ML-HSE06 gives the (110) monoclinic CuZnF$_4$ surface (No. 15) (from the bulk band edges) an E$_{vac}$ − E$_{VBM}$ of 9.27 eV.

ML-HSE06 predicts that the (0001) trigonal CaMg$_2$Sb$_2$ surface (No. 164) (from the bulk band edges) has an E$_{vac}$ − E$_{VBM}$ of 3.83 eV.

ML-r2SCAN+U gives the (011) monoclinic Y$_2$NiScO$_6$ surface (No. 14) (from the bulk band edges) an E$_{vac}$ − E$_{VBM}$ of 4.81 eV.

ML-HSE06 gives the (001) surface of SrAs2O6 (P21/c) (from the bulk band edges) an E$_{vac}$ − E$_{VBM}$ of 8.06 eV.

ML-r2SCAN+U gives the (11$\bar{2}$1) hexagonal Li$_2$Ni$_6$O$_7$ surface (No. 182) (from the bulk band edges) an E$_{vac}$ − E$_{VBM}$ of 5.01 eV.

ML-HSE06 predicts that the (1$\bar{2}$1) triclinic MgMo$_3$S$_4$ surface (No. 2) (from the bulk band edges) has an E$_{vac}$ − E$_{VBM}$ of 5.35 eV.

ML-r2SCAN+rVV10 predicts that the (010) surface of Sn4SSe3 (P21/c) (from the bulk band edges) has an E$_{vac}$ − E$_{VBM}$ of 4.70 eV.

ML-HSE06 predicts that the (100) orthorhombic Ca$_2$Sb$_2$O$_7$ surface (No. 63) (from the bulk band edges) has an E$_{vac}$ − E$_{VBM}$ of 7.11 eV.

ML-HSE06 gives the (0001) hexagonal RbPbIO$_6$ surface (No. 182) (from the bulk band edges) an E$_{vac}$ − E$_{VBM}$ of 6.19 eV.

ML-HSE06 predicts that the (001) monoclinic Ba$_2$Ru$_3$O$_8$ surface (No. 12) (from the bulk band edges) has an E$_{vac}$ − E$_{VBM}$ of 3.51 eV.

ML-r2SCAN gives the (201) facet of monoclinic Li$_2$VO$_2$(PO$_4$) (No. 12) (from the bulk band edges) an E$_{vac}$ − E$_{VBM}$ of 8.00 eV.

ML-HSE06 predicts that the (100) monoclinic SnMnP$_2$O$_7$ surface (No. 14) (from the bulk band edges) has an E$_{vac}$ − E$_{VBM}$ of 7.00 eV.

ML-r2SCAN gives the (311) cubic Cu$_2$AlTaO$_6$ surface (No. 225) (from the bulk band edges) an E$_{vac}$ − E$_{VBM}$ of 6.53 eV.

ML-r2SCAN+rVV10 gives the (010) orthorhombic ordered GaSe$_{0.5}$S$_{0.5}$ surface (No. 31) (from the bulk band edges) an E$_{vac}$ − E$_{VBM}$ of 5.81 eV.

ML-r2SCAN predicts that the (101) tetragonal BaSc$_4$Sb$_2$S$_{12}$ surface (No. 87) (from the bulk band edges) has an E$_{vac}$ − E$_{VBM}$ of 5.86 eV.

ML-HSE06 predicts that the (021) orthorhombic SrPbSi$_2$O$_6$ surface (No. 63) (from the bulk band edges) has an E$_{vac}$ − E$_{VBM}$ of 7.02 eV.